Rough figures, taken from calculations and perturbed at random

* monoclinic ZrO2, F_O-Vac_O pair: approximate HSE06 E_bind ((F_O-Vac_O) (q = +1) formed from F_O (q = +1) + Vac_O (q = 0), energy cost of separating the pair) -0.05 eV
* 4H-SiC, P_C-P_C pair: approximate HSE06 E_bind ((P_C-P_C) (q = +2) formed from P_C (q = +1) + P_C (q = +1), energy cost of separating the pair) -0.45 eV
* GaAs, Ga_As-H_i pair: approximate HSE06 charge-state transition level (1-/0) under the CBM 0.85 eV
* monoclinic HfO2, Lu_Hf-Ta_Hf pair: approximate HSE06 E_bind ((Lu_Hf-Ta_Hf) (q = -2) formed from Lu_Hf (q = -1) + Ta_Hf (q = -1), energy cost of separating the pair) 0.29 eV
* InP, N_P-H_i pair: approximate HSE06 charge-state transition level (0/1+) under the CBM 0.44 eV
* zircon-type HfSiO4, P_Si-Si_Hf pair: approximate HSE06 E_bind ((P_Si-Si_Hf) (q = -1) formed from P_Si (q = +1) + Si_Hf (q = -2), energy cost of separating the pair) 1.12 eV
* hexagonal La2O3 (P-3m1, no. 164), Vac_La-Vac_O pair: approximate HSE06 E_bind ((Vac_La-Vac_O) (q = -1) formed from Vac_La (q = -3) + Vac_O (q = +2), energy cost of separating the pair) 0.97 eV
* wurtzite AlN (P63mc), Mg on Al's site next to interstitial H: approximate HSE06 E_bind ((Mg_Al-H_i) (q = -2) formed from Mg_Al (q = -1) + H_i (q = -1), energy cost of separating the pair) -0.5 eV
* orthorhombic YF3, interstitial Li (Li_i) diffusion, q = +1: approximate r2SCAN migration barrier along [0 1 0] 0.79 eV
* β-Ga2O3, diffusion of the Zn_Ga-Vac_Ga complex, q = -4: approximate r2SCAN (remark: The guest and the vacancy have formal charges of one sign, so they may repel, and be kept together only by the definition) migration barrier along [0 0 1] 1.88 eV
* 2H-MoS2 (P63/mmc), P on S's site next to Ti on Mo's site: approximate HSE06 (remark: P_S–Ti_Mo(-3) may not be converged) charge-state transition level (3-/2-) referenced to the VBM 1.39 eV
* alpha-Al2O3, Si_Al-Vac_Al pair: approximate HSE06 (remark: Si_Al–v_Al(+3) can rearrange into a lower defect; the host may rearrange around Si_Al–v_Al(+3); Si_Al–v_Al can rearrange into a lower defect; v_Al(+2) can rearrange into a lower defect; the host may rearrange around v_Al(+2); v_Al can rearrange into a lower defect) E_bind ((Si_Al-Vac_Al) (q = +3) formed from Si_Al (q = +1) + Vac_Al (q = +2), energy cost of separating the pair) -0.3 eV
* zinc-blende Si0.5Ge0.5 (F-43m, no. 216), Vac_Ge-Vac_Si pair, an ordered alloy: approximate HSE06 (remark: v_Ge–v_Si can rearrange into a lower defect; v_Ge(-2) can rearrange into a lower defect) E_bind ((Vac_Ge-Vac_Si) (q = -3) formed from Vac_Ge (q = -2) + Vac_Si (q = -1), energy cost of separating the pair) 1.7 eV
* Pt, diffusion of the Pd_Pt-Vac_Pt complex: approximate r2SCAN migration barrier for 3D diffusion 1.33 eV
* Si, As_Si-C_Si pair: approximate HSE06 E_bind ((As_Si-C_Si) (q = +1) formed from As_Si (q = +1) + C_Si (q = 0), energy cost of separating the pair) -0.84 eV
* InGaZnO4 (P2/m, no. 10), Al_Zn-F_i pair, an ordered alloy: approximate HSE06 (remark: F_i can rearrange into a lower defect) E_bind ((Al_Zn-F_i) (q = 0) formed from Al_Zn (q = +1) + F_i (q = -1), energy cost of separating the pair) 0.52 eV
* ZnSe, Vac_Zn-Vac_Zn pair: approximate HSE06 (remark: v_Zn–v_Zn can rearrange into a lower defect) charge-state transition level (4-/3-) referenced to the VBM 2.16 eV
* cubic Y2O3, F_O-Ge_Y pair: approximate HSE06 E_bind ((F_O-Ge_Y) (q = -2) formed from F_O (q = -1) + Ge_Y (q = -1), energy cost of separating the pair) 1.31 eV
* MgO, point defect Vac_Mg: approximate HSE06 charge-state transition level (2-/1-) referenced to the VBM 1.04 eV
* GaN, O_N-H_i pair: approximate HSE06 E_bind (EF at the VBM, energy cost of separating the pair) -0.73 eV
* ordered Hf0.5Zr0.5O2 (Pc, no. 7), Ga_Hf-Ta_Hf pair, an ordered alloy: approximate HSE06 E_bind ((Ga_Hf-Ta_Hf) (q = 0) formed from Ga_Hf (q = -1) + Ta_Hf (q = +1), energy cost of separating the pair) 0.32 eV
* bixbyite In2O3, Sn_In-Zn_In pair: approximate HSE06 E_bind ((Sn_In-Zn_In) (q = 0) formed from Sn_In (q = +1) + Zn_In (q = -1), energy cost of separating the pair) 0.44 eV
* h-BN (P63/mmc, no. 194), C_B-Si_B pair: approximate HSE06 E_bind (neutral pair from neutral constituents, energy cost of separating the pair) 0.97 eV
* α-quartz SiO2 (P3221, no. 154), Ga_Si-S_O pair: approximate HSE06 E_bind (EF at midgap, energy cost of separating the pair) 1.05 eV